Approximate values from a learned model for known or invented materials:

| Crystal | Functional | Remark | Formation energy per atom [eV/atom] |
|---|---|---|---|
| a-NiAl (atomic ratio Ni:Al = 61:39) | ML-DFT (r2SCAN) | a learned potential made the glass | -0.4 |
| a-ZrTiB (atomic ratio Zr:Ti:B = 55:12:33) | ML-DFT (r2SCAN) | a learned potential made the glass | -0.2 |
| amorphous Ge50Zr30Nb11Si9 oxide | ML-r2SCAN+rVV10 | a learned potential made the glass | -2.5 |
| amorphous Hf67Si23Nb10 oxide | ML-r2SCAN+rVV10 | a learned potential made the glass | -3.4 |
| amorphous Lu46La44Ta10 oxide | ML-r2SCAN+rVV10 | a learned potential made the glass | -3.7 |
| amorphous Zn75Ga21In4 oxide | ML-r2SCAN+rVV10 | a learned potential made the glass | -1.7 |
| non-crystalline Al18.6Ge17.9O63.6 | ML-r2SCAN+rVV10 | a learned potential made the glass | -2.4 |
| non-crystalline Sc25.6Hf12O62.4 | ML-r2SCAN+rVV10 | a learned potential made the glass | -3.8 |
| amorphous As17Ge12Se71 | ML-r2SCAN+rVV10 | a learned potential made the glass | -0.1 |
| non-crystalline Si28Al7Ta3.9O31.2N30 | ML-r2SCAN+rVV10 | a learned potential made the glass | -2.0 |
| non-crystalline Sc19.6Al11.2Y9.2O60 | ML-r2SCAN+rVV10 | a learned potential made the glass | -3.7 |
| amorphous Nb36Ge34Si30 oxide | ML-r2SCAN+rVV10 | a learned potential made the glass | -2.5 |